Task: estimate the ML model of the study of a defect (r2SCAN, against HSE06's band edges, with one trapped carrier's self-interaction removed) result for F at an interstitial site in orthorhombic BeFeAlO4 (Pnma) (remark: further charges may be stable).
Answer: formation energy of the defect with the Fermi level at mid-gap, under growth conditions that favour it 3.97 eV

Q: What does ML-r2SCAN+rVV10 with HSE06 band edges give for MgAl2Se4 (0001) on silver metasilicate (001)?
A: The ΔE_v (MgAl2Se4 relative to Ag2SiO3) is 0.11 eV.